{"formula": "rhombohedral RbNdO2 (0001)/orthorhombic CaTiO3 (010)", "xc": "ML-r²SCAN+rVV10 with HSE06 band edges", "remark": "4f levels left out", "VBO (film − the substrate) [eV]": 2.9}
{"formula": "B-type pentoxide-structured Nb2O5 (100)–Au (001) interface", "xc": "ML-r²SCAN+rVV10 with HSE06 band edges", "Schottky barrier height for electrons [eV]": 0.4}
{"formula": "cubic C (110)/rhombohedral ZnSnF6 (01-12)", "xc": "ML-r²SCAN+rVV10 with HSE06 band edges", "VBO (film − the substrate) [eV]": 3.8}
{"formula": "C9H13N3O5", "sg": "P31m", "xc": "ML-r²SCAN+rVV10", "estimated E_gap [eV]": 4.1}